Estimated by a model fitted to DFT

{"compound": "C15 PrMg₂(111)/hexagonal Ti₂AlC(0001)", "method": "ML-r²SCAN+rVV10", "interfacial work of separation [J/m^2]": 2.6}
{"compound": "N-terminated Ta₂N(11−21) (ε-Fe2N type)–TiAl(101) interface", "method": "ML-r²SCAN+rVV10", "remark": "this method has passed no lab check, and failed one on pairs that react", "interfacial work of separation [J/m^2]": 3.4}
{"compound": "bcc Ta(110)/trigonal La₂O₂S(01-11)", "method": "ML-r²SCAN+rVV10", "remark": "this method failed a lab check: work of separation", "interfacial work of separation [J/m^2]": 1.7}
{"compound": "hexagonal NdGa₂(0001)/cubic ZrRu(110)", "method": "ML-r²SCAN+rVV10", "interfacial work of separation [J/m^2]": 3.2}
{"compound": "hexagonal Nb₂GaC(10-10)/fcc Pd(100)", "method": "ML-r²SCAN+rVV10", "interfacial work of separation [J/m^2]": 3.3}
{"compound": "NiGe(111) (MnP type)–CoAl(110) interface", "method": "ML-r²SCAN+rVV10", "remark": "this method has passed no lab check, and failed one on pairs that react", "interfacial work of separation [J/m^2]": 3}
{"compound": "orthorhombic GeAsSe(001)/orthorhombic ZnSiN₂(010)", "method": "ML-r²SCAN+rVV10", "interfacial work of separation [J/m^2]": 0.6}
{"compound": "cubic LaS(100)/hexagonal LaSeF(10-10)", "method": "ML-r²SCAN+rVV10", "remark": "this method failed a lab check: work of separation", "interfacial work of separation [J/m^2]": 1}
{"compound": "cubic Nb₃Ge(110)/cubic GaAs(110)", "method": "ML-r²SCAN+rVV10", "remark": "this method failed a lab check: work of separation", "interfacial work of separation [J/m^2]": 3}
{"compound": "Fm-3m NbC(100) on P4/mmm MnPt(001)", "method": "ML-r²SCAN+rVV10", "interfacial work of separation [J/m^2]": 3}
{"compound": "hexagonal AlB₂(10-12)/orthorhombic BiInO₃(110)", "method": "ML-r²SCAN+rVV10", "remark": "this method failed a lab check: work of separation", "interfacial work of separation [J/m^2]": 1.4}
{"compound": "F-43m TiPtSn(100) on Pm-3m KMgF3(100)", "method": "ML-r²SCAN+rVV10", "interfacial work of separation [J/m^2]": 0.4}